Q: What does ML-r²SCAN give for CsSmHP3O10 in P-1 (remark: without LO-TO splitting)?
A: The highest optical phonon frequency at Γ is 2600 cm⁻¹.

Task: estimate the ML-r2SCAN+rVV10 result for glassy Ge₁₄Sb₈₆ (remark: a learned potential made the glass).
Answer: mass density (ρ) 5.98 g/cc

Q: What does ML-r²SCAN give for Li₂InFe₂Ge₃ in No. 123?
A: The estimated bandgap is 0.00 eV.

Q: What does ML-HSE06 give for glassy 37.8Al₂O₃·42.5MgO·14.2Ga₂O₃·5.5Sc₂O₃ (remark: a learned potential made the glass)?
A: The estimated band gap (tail states included) is 4.77 eV.

Q: What does ML-r2SCAN+U give for a (2-21)-oriented surface of Na₂Cu₅Ge₄O₁₄ in No. 2 (from the bulk band edges)?
A: The VBM depth below vacuum is 6.34 eV.

Task: estimate the ML-HSE06 + spin-orbit coupling result for the zinc selenide–aluminum arsenide heterointerface, (001) orientation, at the in-plane lattice constant of ZnSe (remark: this method failed a lab check).
Answer: conduction-band offset (AlAs minus ZnSe) 0.12 eV

Task: estimate the ML-HSE06 result for glassy Te₃₆S₆₄ (remark: a learned potential made the glass).
Answer: estimated bandgap energy with band tails omitted 1.79 eV

Task: estimate the ML-r2SCAN with HSE06 band edges result for a Mg atom occupying an Al lattice site in α-cuprous aluminum tetrachloride (remark: further charges may be stable).
Answer: ε(0/1−) − Ev 1.48 eV

Q: What does ML-HSE06 give for a Sb vacancy defect in BiSb₃Te₆ in No. 8 (remark: further charges may be stable)?
A: The ε(0/1−) − Ev is 0.00 eV.

Task: estimate the ML-r²SCAN result for Er(OH)Se in No. 14.
Answer: clamped-ion permittivity ε∞ computed with the r2SCAN functional 5.33

Task: estimate the ML-r²SCAN result for the H_Cl–Cl_H double antisite in BaCl₂·H₂O in No. 62 (charge: 0).
Answer: formation energy of a close antisite pair 3.49 eV

Q: What does ML-r²SCAN give for a neutral As vacancy in SrNi3Sb2As in P42/mmc (As-rich)?
A: The defect formation enthalpy ΔHf is 1.66 eV.

Q: What does ML-r2SCAN with HSE06 band edges give for a Mn atom occupying a Ga lattice site in Lu₅GaS₉ in No. 2 (in the growth that favours it most) (remark: further charges may be stable)?
A: The formation energy for EF in the middle of the band gap is 0.56 eV.

Q: What does an ML model of a dielectric-dependent hybrid + spin-orbit coupling give for the SrHf₀.₇₅Ti₀.₂₅O₃–barium stannate heterointerface, (001) orientation, at the in-plane lattice constant of Ba₀.₅Sr₀.₅HfO₃ (remark: this method failed a lab check)?
A: The valence-band offset (SrHf₀.₇₅Ti₀.₂₅O₃ minus BaSnO₃) is 0.23 eV.

Q: What does ML-r2SCAN with HSE06 band edges give for a Gd atom occupying a Zr lattice site in ZrSnO₄ in No. 109 (remark: further charges may be stable; 4f levels left out)?
A: The ε(1+/0) − Ev is 0.24 eV.

Q: What does ML-HSE06 give for CsTi₄Te₇As in No. 146?
A: The estimated bandgap is 0.23 eV.